Rough figures, taken from calculations and perturbed at random.

Approximate r2SCAN puts the migration energy for two-dimensional diffusion in the (1 0 0) plane for vacancy-assisted diffusion of substitutional Sr on Hf sites in monoclinic HfO2 (P21/c, q = -6) (remark: The guest and the vacancy have formal charges of one sign, so they may repel, and be kept together only by the definition) at 3.1 eV.
Within approximate HSE06, the 3D migration barrier for Au migration by the interstitial mechanism in C (Fd-3m, diamond-cubic, charge -1) comes to about 7.64 eV.
Approximate HSE06 puts the 3D migration barrier for P migration by the interstitial mechanism in In2O3 (Ia-3, bixbyite, charge +5) (remark: r2SCAN's barrier changed by -0.57 eV from the smaller supercell to the larger, so it may not be converged in the cell's size) at about 2.2 eV.
With exchange and correlation described by approximate r2SCAN, the 3D migration barrier for migration of the C interstitial in Rh is 1.5 eV.
The migration energy for two-dimensional diffusion in the (0 0 1) plane for Na migration by the interstitial mechanism in YOF (R-3m, rhombohedral, charge +1), according to approximate r2SCAN, is 3.41 eV.
